Property summary for AgV₈NdO₂₂: ML-estimated atomic volume, 13.56 Å³ per atom.